crystal  symmetry  case  method  work function φ [eV]
La7Hf4N12 (21-3) surface  P-1  -  ML-DFT (r2SCAN)  1.94
Y12Ni6Au (100) surface  Im-3  -  ML-DFT (r2SCAN)  3.11
HfNbB3 (101) surface  Cmcm  -  ML-DFT (r2SCAN)  4.08
Y3NiSe2  Immm  (001) surface  ML-DFT (PBEsol)  3.09